Neural-network predictions for materials that may not exist (not calculations):

[ML-r2SCAN] GaFeO3 (Pna21): ε_ionic = 13.0